Machine-learning estimates (not first-principles results):

ML-r2SCAN+rVV10 shifted to the HSE06 gap run on Na2RbSbI6 (R3) finished: direct absorption onset at α = 10 μm⁻¹ = 3.35 eV
ML-r2SCAN shifted to the HSE06 gap run on SnRb4S4 (P-42_1c) finished: direct absorption onset at α = 10 μm⁻¹ = 4.10 eV
ML-r2SCAN shifted to the HSE06 gap run on CeWO5 (C2/c) finished: direct absorption onset at α = 10 μm⁻¹ = 3.74 eV
ML-r2SCAN+rVV10 shifted to the HSE06 gap run on PuBaFr2Br6 (P-3m1) finished: direct absorption onset at α = 10 μm⁻¹ = 2.62 eV
ML-r2SCAN+rVV10 shifted to the HSE06 gap run on C11H6ClMnO4Mo (P-1) finished: direct absorption onset at α = 10 μm⁻¹ = 3.70 eV
ML-r2SCAN+rVV10 shifted to the HSE06 gap run on BiInLu4Se5S4 (Cmc2_1) finished: direct absorption onset at α = 10 μm⁻¹ = 3.00 eV
ML-r2SCAN shifted to the HSE06 gap+SOC run on Ta3MgPoH7Cl2 (Pna2_1) finished: direct absorption onset at α = 10 μm⁻¹ = 2.18 eV
ML-r2SCAN+rVV10 shifted to the HSE06 gap run on Mg3BSb3 (P6_3/m) finished: direct absorption onset at α = 10 μm⁻¹ = 1.87 eV
ML-r2SCAN+rVV10 shifted to the HSE06 gap run on C14H26CuO20Sb2 (P-1) finished: direct absorption onset at α = 10 μm⁻¹ = 5.06 eV
ML-r2SCAN shifted to the HSE06 gap run on MoCuLa6O15 (Cmmm) finished: direct absorption onset at α = 10 μm⁻¹ = 2.40 eV
ML-r2SCAN+U shifted to the HSE06 gap run on Bi2ZrO6 (Cm) finished: direct absorption onset at α = 10 μm⁻¹ = 3.22 eV
ML-r2SCAN+rVV10 shifted to the HSE06 gap run on Se12H13O9Rb (P-1) finished: direct absorption onset at α = 10 μm⁻¹ = 3.05 eV